{"formula": "Pm-3m LaCd(100) on P-4m2 CdZnTe2(001) [zincblende (100)], fit 3", "xc": "ML-r2SCAN+rVV10 with HSE06 band edges", "remark": "this method failed a lab check", "n-type Schottky barrier height [eV]": 0.4}
{"formula": "interface between Al(001) and MgF2(110) (rutile type)", "xc": "ML-r2SCAN+rVV10 with HSE06 band edges", "n-type Schottky barrier height [eV]": 2.4}